Estimates for ideal, clean interfaces

formula	method	remark	work of separation [J m-2]
film of cubic ScAl3 (100) on TaN (11-20) (P-62m)	ML-predicted r2SCAN+rVV10	-	3.33
Pd(001) on B-ended TiB2(0001) (aluminium diboride structure)	ML-predicted r2SCAN+rVV10	this method has passed no lab check, and failed one on pairs that react	4.56
film of cubic NiAl (110) on 1:2 ordered perovskite Ba3MgNb2O9 (11-20)	ML-predicted r2SCAN+rVV10	this method failed a lab check: work of separation	1.38
film of tetragonal YB4 (100) on hexagonal TaB2 (0001)	ML-predicted r2SCAN+rVV10	-	2.99
film of tetragonal CrO2 (110) on tetragonal V3B2 (100)	ML-predicted r2SCAN+rVV10	-	4.15
film of cubic TaIr3 (111) on hexagonal Ta2GaC (0001)	ML-predicted r2SCAN+rVV10	-	5.97
film of monoclinic ZrTe3 (001) on hexagonal TaSi2 (10-10)	ML-predicted r2SCAN+rVV10	-	1.42
film of body-centered cubic V (111) on cubic AlSb (111)B	ML-predicted r2SCAN+rVV10	this method failed a lab check: work of separation	3.42
film of tetragonal Y2BiO2 (001) on cubic KCl (100)	ML-predicted r2SCAN+rVV10	this method failed a lab check: work of separation	0.31
film of trigonal TiTe2 (0001) on trigonal TiS2 (0001)	ML-predicted r2SCAN+rVV10	this method failed a lab check: work of separation	0.3
P21/m ZrTe3(001) on R-3c GaF3(10-14)	ML-predicted r2SCAN+rVV10	this method failed a lab check: work of separation	0.38
Al (001)–Pd2Si (11−21) (Fe2P structure) interface	ML-predicted r2SCAN+rVV10	this method has passed no lab check, and failed one on pairs that react	2.71
film of rhombohedral Sb (0001) on face-centered cubic Pd (111)	ML-predicted r2SCAN+rVV10	-	2.16
R-3 La4Ti3O12(10-14) on R-3m CdCN2(01-12)	ML-predicted r2SCAN+rVV10	-	0.71
P63mc MoN(11-20) on Pnnm FeP2(010)	ML-predicted r2SCAN+rVV10	this method failed a lab check: work of separation	2.8
Sb (0001)–RuO2 (101) (rutile structure) interface	ML-predicted r2SCAN+rVV10	this method has passed no lab check, and failed one on pairs that react	0.77